These calculated values have been blurred a little, so none is exact

When Li on Mg's site next to a vacancy of Mg in MgO in Fm-3m is calculated with approximate HSE06 hybrid DFT (remark: the host may rearrange around Li_Mg–v_Mg(+1)), the pair binding energy for E$_{F}$ at the VBM (positive = bound) is 1.33 eV.
We ran approximate HSE06 hybrid DFT on N on O's site next to Zn on Ga's site in InGaZnO4 in P2/m (an ordered alloy) (remark: the host may rearrange around N_O–Zn_Ga(+4); N_O–Zn_Ga(+4) may not be converged; N_O(+4) may not be converged) and found that its pair binding energy for $\mathrm{N_{O}}^{••••}$ + $\mathrm{Zn_{Ga}}^{×}$ → ($\mathrm{N_{O}}$-$\mathrm{Zn_{Ga}}$)$^{••••}$ (positive = bound) is 1.63 eV.
We ran approximate HSE06 hybrid DFT on $\mathrm{H_{i}}$–$\mathrm{Na_{Zn}}$ in wurtzite ZnO (remark: a level of Na_Zn may be missing) and found that its pair binding energy for E$_{F}$ at midgap (positive = bound) is 1.31 eV.
We ran approximate HSE06 hybrid DFT on $\mathrm{Nb_{Hf}}$–$\mathrm{Ba_{Hf}}$ in baddeleyite-type HfO$_{2}$ (remark: the host may rearrange around Ba_Hf(0)) and found that its pair binding energy for neutral defects (positive = bound) is 2.52 eV.
When $\mathrm{Sc_{Si}}$–$\mathrm{C_{Si}}$ in 4H-SiC in P6$_{3}$mc, no. 186 is calculated with approximate HSE06 hybrid DFT, the pair binding energy for neutral defects (positive = bound) is 0.25 eV.
When $\mathrm{S_{Si}}$–$\mathrm{Bi_{Si}}$ in diamond cubic Si is calculated with approximate HSE06 hybrid DFT, the pair binding energy for $\mathrm{Bi_{Si}}^{•}$ + $\mathrm{S_{Si}}^{×}$ → ($\mathrm{Bi_{Si}}$-$\mathrm{S_{Si}}$)$^{•}$ (positive = bound) is 0.9 eV.
When $\mathrm{Al_{Zr}}$–$\mathrm{Al_{Zr}}$ in monoclinic ZrO$_{2}$ in P2$_{1}$/c, no. 14 is calculated with approximate HSE06 hybrid DFT, the pair binding energy for $\mathrm{Al_{Zr}}$′ + $\mathrm{Al_{Zr}}$′ → ($\mathrm{Al_{Zr}}$-$\mathrm{Al_{Zr}}$)′′ (positive = bound) is 0.17 eV.